Within ML-HSE06+SOC, CdxMg1−xS (x = 0.75)/Si1−xGex (x = 0.9375), pseudomorphic on InP(001) (remark: this method failed a lab check) is found to have a conduction band discontinuity ΔE_c (positive if higher in Si0.0625Ge0.9375) of -0.08 eV.
Within ML-HSE06+SOC, InxGa1−xP (x = 0.3125)/GaAs1−xPx (x = 0.125), pseudomorphic on AlP(001) (remark: this method failed a lab check) is found to have a conduction band discontinuity ΔE_c (positive if higher in GaAs0.875P0.125) of 0.01 eV.
GaSb/Zn0.125Cd0.1875Mg0.6875Se on InP(001) was studied in ML-HSE06+SOC (remark: this method failed a lab check), where its conduction band discontinuity ΔE_c (positive if higher in Zn0.125Cd0.1875Mg0.6875Se) equals -0.20 eV.
Within ML-HSE06+SOC, InxGa1−xAs (x = 0.875)/AlAs1−xSbx (x = 0.625), pseudomorphic on InP(001) (remark: this method failed a lab check) is found to have a conduction band discontinuity ΔE_c (positive if higher in AlAs0.375Sb0.625) of 1.06 eV.
Within ML-HSE06+SOC, Ge1−xSnx (x = 0.0625)/AlxGa1−xP (x = 0.75), pseudomorphic on GaAs(001) (remark: this method failed a lab check) is found to have a conduction band discontinuity ΔE_c (positive if higher in Al0.75Ga0.25P) of -0.25 eV.
Within ML-HSE06+SOC, GaAs1−xPx (x = 0.3125)/AlxGa1−xP (x = 0.75), pseudomorphic on GaAs(001) (remark: this method failed a lab check) is found to have a conduction band discontinuity ΔE_c (positive if higher in Al0.75Ga0.25P) of -0.38 eV.
MgxZn1−xO (x = 0.125)/AlxGa1−xN (x = 0.3125), pseudomorphic on Cd0.25Zn0.75O(0001) was studied in ML-HSE06+SOC (remark: this method failed a lab check), where its conduction band discontinuity ΔE_c (positive if higher in Al0.3125Ga0.6875N) equals 0.44 eV.
InAs/Zn0.5Cd0.5S0.125Se0.4375Te0.4375, pseudomorphic on InP(001) was studied in ML-HSE06+SOC (remark: this method failed a lab check), where its conduction band discontinuity ΔE_c (positive if higher in Zn0.5Cd0.5S0.125Se0.4375Te0.4375) equals 0.69 eV.
ZnxMg1−xSe (x = 0.25)/InxAl1−xP (x = 0.8125), pseudomorphic on GaSb(110) was studied in ML-HSE06+SOC (remark: this method failed a lab check), where its conduction band discontinuity ΔE_c (positive if higher in In0.8125Al0.1875P) equals -0.52 eV.
InxAl1−xAs (x = 0.75)/AlxGa1−xSb (x = 0.1875), pseudomorphic on GaAs(001) was studied in ML-HSE06+SOC (remark: this method failed a lab check), where its conduction band discontinuity ΔE_c (positive if higher in Al0.1875Ga0.8125Sb) equals 0.38 eV.
Within ML-HSE06+SOC, InxAl1−xAs (x = 0.625)/ZnxCd1−xS (x = 0.1875), pseudomorphic on InAs(110) (remark: this method failed a lab check) is found to have a conduction band discontinuity ΔE_c (positive if higher in Zn0.1875Cd0.8125S) of -0.11 eV.
AlAs1−xSbx (x = 0.125)/AlP1−xSbx (x = 0.125), pseudomorphic on Si(001) was studied in ML-HSE06+SOC (remark: this method failed a lab check), where its conduction band discontinuity ΔE_c (positive if higher in AlP0.875Sb0.125) equals -0.10 eV.
Within ML-HSE06+SOC, AlAs1−xPx (x = 0.625)/GaAs1−xSbx (x = 0.25), pseudomorphic on GaAs(001) (remark: this method failed a lab check) is found to have a conduction band discontinuity ΔE_c (positive if higher in GaAs0.75Sb0.25) of 0.24 eV.
In0.4375Ga0.5625As0.9375Sb0.0625/In0.4375Al0.1875Ga0.375As0.9375Sb0.0625, pseudomorphic on GaSb(001) was studied in ML-HSE06+SOC (remark: this method failed a lab check), where its conduction band discontinuity ΔE_c (positive if higher in In0.4375Al0.1875Ga0.375As0.9375Sb0.0625) equals 0.21 eV.
Within ML-HSE06+SOC, InP1−xSbx (x = 0.125)/InxAl1−xAs (x = 0.5), pseudomorphic on GaAs(001) (remark: this method failed a lab check) is found to have a conduction band discontinuity ΔE_c (positive if higher in In0.5Al0.5As) of 0.38 eV.
Within ML-HSE06+SOC, Si0.09375Ge0.90625/Si0.8125Ge0.1875 on Ge(001) (remark: this method failed a lab check) is found to have a conduction band discontinuity ΔE_c (positive if higher in Si0.8125Ge0.1875) of -0.65 eV.
Within ML-HSE06+SOC, Ge/Al0.625Ga0.375As0.5625Sb0.4375 on GaAs(001) (remark: this method failed a lab check) is found to have a conduction band discontinuity ΔE_c (positive if higher in Al0.625Ga0.375As0.5625Sb0.4375) of 0.10 eV.
Within ML-HSE06+SOC, In0.625Al0.125Ga0.25As/AlAs1−xSbx (x = 0.4375), pseudomorphic on InP(001) (remark: this method failed a lab check) is found to have a conduction band discontinuity ΔE_c (positive if higher in AlAs0.5625Sb0.4375) of 0.79 eV.
Zn0.25Mg0.75S0.75Se0.25/Ge, pseudomorphic on Ge(110) was studied in ML-HSE06+SOC (remark: this method failed a lab check), where its conduction band discontinuity ΔE_c (positive if higher in Ge) equals -0.31 eV.
Within ML-HSE06+SOC, InxGa1−xAs (x = 0.4375)/AlSb, pseudomorphic on GaSb(001) (remark: this method failed a lab check) is found to have a conduction band discontinuity ΔE_c (positive if higher in AlSb) of 1.32 eV.
Within ML-HSE06+SOC, InxGa1−xAs (x = 0.1875)/InxAl1−xP (x = 0.75), pseudomorphic on GaAs(001) (remark: this method failed a lab check) is found to have a conduction band discontinuity ΔE_c (positive if higher in In0.75Al0.25P) of 0.40 eV.
Within ML-HSE06+SOC, Cd0.75Mg0.25S0.3125Se0.625Te0.0625/InxGa1−xSb (x = 0.25), pseudomorphic on InP(001) (remark: this method failed a lab check) is found to have a conduction band discontinuity ΔE_c (positive if higher in In0.25Ga0.75Sb) of 0.48 eV.
Within ML-HSE06+SOC, In0.1875Al0.6875Ga0.125As0.3125P0.6875/Al0.25Ga0.75As0.375P0.625 on GaAs(001) (remark: this method failed a lab check) is found to have a conduction band discontinuity ΔE_c (positive if higher in Al0.25Ga0.75As0.375P0.625) of 0.13 eV.
Within ML-HSE06+SOC, GaAs0.75Sb0.25/Al0.5625Ga0.4375P on AlAs(001) (remark: this method failed a lab check) is found to have a conduction band discontinuity ΔE_c (positive if higher in Al0.5625Ga0.4375P) of -0.15 eV.